ML estimates for known or invented materials (not simulated directly):

| Compound | Space group | Method | Phonon zero-point energy E_ZP [meV per atom] |
|---|---|---|---|
| Rb₃SbSe₄ | No. 161 | ML-r2SCAN+rVV10 | 19.4 |
| NaSr5GeSe5 | Cm | ML-r²SCAN | 22.0 |
| Sr₂NdNbO₆ | No. 12 | ML-r²SCAN | 53.5 |
| AlAu3 | Pmmn | ML-r²SCAN | 21.2 |
| Ta₂O₅(CO₂) | No. 70 | ML-r²SCAN | 89 |
| Ba₂ZnHoO₆ | No. 166 | ML-r²SCAN | 46.7 |
| Mn2Fe(CoN)6 | P-1 | ML-r²SCAN | 61.8 |
| GaCoTe2Mo2O13 | P-1 | ML-r²SCAN | 70.0 |
| SrCaMg4As2N2 | P-1 | ML-r²SCAN | 47.8 |
| ZrPd₂P₂ | No. 139 | ML-r²SCAN | 34.4 |
| La₃CuO₅ | No. 156 | ML-r²SCAN | 47.3 |
| Sr2AuC | Cmcm | ML-r²SCAN | 33.1 |